Machine-learning estimates, not calculations

We ran estimated HSE06 on the Vac_Hf–As_O center in hafnon (hafnium(IV) silicate) (remark: shallow levels aren't counted) and found that its (+3/+4) CTL below the CBM is 6.44 eV. We ran surrogate HSE06 on Sr on Si's site next to interstitial H in α-quartz SiO2 [P3221] and found that its E_bind ((Sr_Si–Hᵢ)⁻³ formed from Sr_Si⁻² + Hᵢ⁻¹, isolated defects minus complex) is -0.98 eV. We ran ML-predicted HSE06 on the Ni_B–Be_B center in boron nitride [#216] and found that its E_bind ((Be_B–Ni_B)⁻² formed from Be_B⁻¹ + Ni_B⁻¹, isolated defects minus complex) is -0.77 eV. When the Hf_Si–Be_Si center in beta-trisilicon tetranitride [#176] is calculated with ML-HSE06, the E_bind ((Be_Si–Hf_Si)⁰ formed from Be_Si⁰ + Hf_Si⁰, isolated defects minus complex) is 0.71 eV. We ran estimated HSE06 on interstitial gallium (Gaᵢ) diffusion in zincblende zinc telluride [#216] (+3 charge state) and found that its migration barrier is 1.11 eV. We ran ML-estimated HSE06 on the S_O–Ca_Zn center in wurtzite zinc monoxide (remark: shallow levels aren't counted) and found that its (+2/+3) CTL below the CBM is 2.47 eV. When the Niᵢ–Liᵢ center in monoclinic hafnium(IV) oxide [#14] is calculated with ML-estimated HSE06 (remark: shallow levels aren't counted), the (+3/+4) CTL above the VBM is 0.76 eV. When C on Be's site next to Sb on Be's site in wurtzite BeO [P63mc] is calculated with ML-predicted HSE06, the E_bind ((C_Be–Sb_Be)⁻¹ formed from C_Be⁰ + Sb_Be⁻¹, isolated defects minus complex) is 2.34 eV. We ran ML-estimated HSE06 on the Vac_P–Na_In center in zincblende indium monophosphide [#216] and found that its E_bind (neutral pair from neutral constituents, isolated defects minus complex) is 2.55 eV. When a gallium-on-zinc antisite neighboring a substitutional boron impurity at the zinc site in InGaZnO4 (IGZO) [P2/m] (ordered alloy) is calculated with surrogate HSE06, the E_bind ((B_Zn–Ga_Zn)⁺² formed from B_Zn⁺¹ + Ga_Zn⁺¹, isolated defects minus complex) is -0.24 eV. When the Ge_C–B_C center in 3C-carborundum is calculated with ML-predicted HSE06 (remark: shallow levels aren't counted), the (−1/0) CTL below the CBM is 1.03 eV. We ran ML-estimated r²SCAN on diffusion of the Cl_O-Vac_O complex in tetragonal zirconium(IV) oxide [#137] (+3 charge state) and found that its migration barrier is 1.44 eV. We ran ML-r²SCAN on interstitial molybdenum (Moᵢ) diffusion in rutile tin(IV) oxide [#136] (+2 charge state) and found that its migration barrier is 1.29 eV. We ran ML-estimated r²SCAN on interstitial titanium (Tiᵢ) diffusion in diamond-cubic elemental silicon [#227] (-1 charge state) and found that its migration barrier is 1.74 eV. We ran surrogate r²SCAN on interstitial hafnium (Hfᵢ) diffusion in ordered zincblende GaInAs₂ [#115] (neutral) and found that its migration barrier is 1.11 eV. We ran ML-estimated HSE06 on the Clᵢ–Clᵢ center in rutile titanium(IV) oxide [#136] (remark: shallow levels aren't counted) and found that its (+1/+2) CTL above the VBM is 2.05 eV. When the Ga_Al–Fe_Al center in corundum (aluminum(III) oxide) is calculated with surrogate HSE06, the E_bind ((Fe_Al–Ga_Al)⁻² formed from Fe_Al⁻² + Ga_Al⁰, isolated defects minus complex) is 0.1 eV. When the Clᵢ–S_N center in w-aluminium nitride is calculated with ML-estimated HSE06, the E_bind (neutral pair from neutral constituents, isolated defects minus complex) is 2.84 eV. When Pt migration by the interstitial mechanism in Sc2O3 [Ia-3] (bixbyite, charge +2) is calculated with surrogate HSE06, the migration barrier is 2.1 eV. We ran ML-HSE06 on Na on Ga's site next to interstitial H in zinc-blende GaAs [F-43m] and found that its E_bind ((Na_Ga–Hᵢ)⁻¹ formed from Na_Ga⁻² + Hᵢ⁺¹, isolated defects minus complex) is 1.3 eV. We ran surrogate HSE06 on the W_Ga–O_N center in wurtzite gallium mononitride and found that its E_bind ((O_N–W_Ga)⁰ formed from O_N⁺¹ + W_Ga⁰ + e⁻, isolated defects minus complex) is 0.61 eV. We ran ML-estimated HSE06 on diffusion of the O_P-Vac_P complex in zincblende gallium monophosphide [#216] (neutral) and found that its migration barrier is 2.72 eV. We ran surrogate HSE06 on the Vac_Hf–In_Hf center in hafnium zirconate [#7] (an ordered alloy) and found that its E_bind ((In_Hf–Vac_Hf)⁰ formed from In_Hf⁰ + Vac_Hf⁰, isolated defects minus complex) is 0.82 eV. When Se on O's site next to interstitial N in hexagonal La2O3 [P-3m1] is calculated with estimated HSE06 (remark: shallow levels aren't counted), the (+4/+5) CTL above the VBM is 1.14 eV.